Surrogate-model predictions

[ML-predicted r2SCAN+rVV10] I4/mmm MoSi2(001)/Fm-3m NiSi2(111): work of separation = 2.47 J/m²
[ML-predicted r2SCAN+rVV10] film of Pt(001) on Sn-terminated Zr2SnC(0001) (remark: this method has passed no lab check, and failed one on pairs that react): work of separation = 4.18 J/m²
[ML-predicted r2SCAN+rVV10] P4/mmm CoPt(100) on Cmcm Pd3S(110): work of separation = 3.76 J/m²
[ML-predicted r2SCAN+rVV10] P6/mmm ZrB2(10-11)/P63/mmc Tc(10-10): work of separation = 4.4 J/m²
[ML-predicted r2SCAN+rVV10] C2/c LuNbO4(110)/F-43m CdTe(110): work of separation = 0.45 J/m²
[ML-predicted r2SCAN+rVV10] Cmce CoGe2(110)/F-43m CuI(110) (remark: this method failed a lab check: work of separation): work of separation = 1.2 J/m²
[ML-predicted r2SCAN+rVV10] R-3m SmSI(0001)/R-3m BaSiF6(11-20): work of separation = 0.24 J/m²
[ML-predicted r2SCAN+rVV10] P63/mmc Ta2GaC(0001)/P213 CoSi(111): work of separation = 5.27 J/m²